formula; space group; method; formation energy from the elements [eV per atom]
La1 Na1 Ni1 O6 W1; P21/m, No. 11; ML-r²SCAN; -2.52
YZr3Te4; P-3m1; ML-r2SCAN+rVV10; -1.12
Al9Si3NiOs2N2; Pmm2; ML-r²SCAN; -0.57
Co3 Mo2 Nb2; P-3m1, No. 164; ML-r²SCAN; 0.03
C9H9NO3S; P-1; ML-r2SCAN+rVV10; -0.24
Li1 Se3 Zr1; R3m, No. 160; ML-r2SCAN+rVV10; -1.29
Cs2 F1 I5 Sn1; I4mm, No. 107; ML-r2SCAN+rVV10; -1.37
Sc6CoAgPd; Fmm2; ML-r²SCAN; -0.28